- ScPtGaSi (C2/m): ML-r2SCAN states at Fermi level 0.296 per eV per atom